Surrogate-model predictions (not calculations).

According to ML-r2SCAN+rVV10, Cs4Ac3BiS8 (R-3m) (remark: without LO-TO splitting) has a top optical phonon of 255 cm⁻¹.